Approximate values from a learned model for real and hypothetical materials

* AuZn(100)/Ar(111) interface, lattice match 2: ML-r2SCAN+rVV10 with HSE06 band edges (remark: this method failed a lab check) electron barrier height 3.62 eV
* SrCaGe(100) on BaZnO2(01-12): ML-r2SCAN+rVV10 with HSE06 band edges ΔEv (SrCaGe relative to BaZnO2) 2.99 eV
* Si1 Ti2(001) in I4/mcm, tetragonal: ML-r²SCAN F adsorption energy (r2SCAN) -2.82 eV
* In0.1875Al0.5Ga0.3125Sb/InAs0.75Sb0.25 heterojunction, (001) orientation, at the in-plane lattice constant of In0.6875Al0.3125As: ML-HSE06 + spin-orbit coupling (remark: this method failed a lab check) ΔEv (In0.1875Al0.5Ga0.3125Sb relative to InAs0.75Sb0.25) 0.23 eV